ML-DFT-r2SCAN gives MnAsSe (Immm) an interband contribution to ε$_{2}$ at 5 eV of 7.56.

ML-r²SCAN+rVV10 gives Cs$_{2}$Sn$_{2}$(NH$_{3}$) (P2$_{1}$/c) an electron effective mass along [001] of 0.50 m0.

ML-r²SCAN+rVV10 gives Cs$_{3}$TlSb$_{2}$ (cesium thallium antimonide) (Ibam) an estimated smallest same-k valence-to-conduction gap with SOC of 0.67 eV.

ML-DFT-r2SCAN predicts that Yb2Mn2CuHg2 (I4/mcm) has a SOC-corrected formation energy of -0.26 eV atom⁻¹.

ML-DFT-r2SCAN predicts that MgGa$_{2}$Se$_{4}$ (magnesium gallium selenide) (I4$_{1}$/acd) (T/K = 300) has a c-axis phonon thermal conductivity k$_{ph}$ of 4.3 W/m·K.

ML-r²SCAN+rVV10 with HSE06 band edges predicts that a hydrogen interstitial in W$_{3}$Te$_{2}$Se$_{4}$ (P$\bar{6}$m2) (Δμ at the growth limit of lowest defect ΔH$_{f}$) (remark: further charges may be stable) has a defect formation energy at the valence band maximum (q = +1) of 0.43 eV.

ML-HSE06 with spin–orbit coupling gives the In$_{0.625}$Ga$_{0.375}$As$_{0.6875}$P$_{0.3125}$/InGaAs (75% In) heterojunction, (001) orientation, at the in-plane lattice constant of InP an estimated E$_{g}$(In$_{0.75}$Ga$_{0.25}$As) of 0.444 eV.

ML-DFT-r2SCAN gives Ag2MnGeTe2S2 (C2) a SOC-corrected formation energy of -0.34 eV atom⁻¹.

ML-r²SCAN+U gives La3ErFe4Te4O24 (P-1) (remark: 4f levels left out) an estimated volume deformation potential of the band gap a$_{V}$ of -1.76 eV.

ML-DFT-r2SCAN predicts that Sc4GeAs2 (Cmcm) has a luminous transmittance of a 10 nm thick film of 30.9 %.

ML-r²SCAN+U gives CeTi2O5 (P63/mmc) an energetic preference for ferromagnetism over the lowest-lying alternative ordering of 0 meV per magnetic atom.

ML-r²SCAN+rVV10 gives CsHoSe$_{2}$ (cesium holmium selenide) (P6$_{3}$/mmc) (T/K = 300) a Λ$_{median}$ of heat-carrying phonons of 19.3 nm.

ML-DFT-r2SCAN predicts that Ac$_{2}$MnIrN$_{4}$ (actinium manganese iridium nitride) (P31m) has an energetic preference for ferromagnetism over the lowest-lying alternative ordering of -42 meV per magnetic atom.

ML-r²SCAN+U gives RbNiF$_{3}$ (rubidium nickel fluoride) (Cmcm) a net magnetic moment μ of 0.000 μB per atom.

ML-r²SCAN+rVV10 predicts that tetragonal Pd(NdF₄)F (P4/n, #85) has a crystallographic density D$_{x}$ of 5.80 g/cm³.

ML-r²SCAN+rVV10 predicts that the (112) surface of CsTmHgTe3 (Cmcm) has an average surface stress (f$_{xx}$ + f$_{yy}$)/2 (positive in tension) of 0.24 N/m.